# Approximate values from a learned model for real and hypothetical materials

| formula | symmetry | system | method | VBM depth below vacuum [eV] |
|---|---|---|---|---|
| Cr$_2$NiO$_6$ | P-1, #2 | (01-1) face | ML-r²SCAN+U | 7.39 |